# A fitted model's guesses (not first-principles results)

When monoclinic C$_7$H$_4$AgPO$_2$S$_2$ (space group P2$_1$/c) is calculated with ML-r2SCAN+SOC, the k-linear spin-splitting coefficient of the valence band is 0.0000 eV Å.

When RhFCl2 (space group C2/m) is calculated with ML-DFT-HSE06, the bandgap calculated with spin–orbit coupling (SOC) is 3.02 eV.